## C$_{28}$H$_{18}$Br$_{6}$O$_{10}$Zn$_{2}$ (space group P2$_{1}$/m, no. 11)
ML-HSE06 results
estimated VBM–CBM gap: 3.81 eV

## amorphous 62SnO$_{2}$·25WO$_{3}$·13ZnO
ML-r2SCAN+rVV10 results
remark: a learned potential made the glass
mass density: 6.49 g/cm3

## MgGaAlO4 (space group I-4), at 300 K
ML-r2SCAN results
isotopically pure κ$_{ph}$: 23.7 W/m·K

## β-Al$_{0.25}$In$_{0.25}$Ga$_{1.5}$O$_{3}$/β-AlIn$_{0.25}$Ga$_{0.75}$O$_{3}$ heterojunction on a (010) β-Ga$_{2}$O$_{3}$ substrate
an ML model of a dielectric-dependent hybrid+SOC results
remark: this method failed a lab check
valence-band edge of β-Al$_{0.25}$In$_{0.25}$Ga$_{1.5}$O$_{3}$ above that of β-AlIn$_{0.25}$Ga$_{0.75}$O$_{3}$: 0.09 eV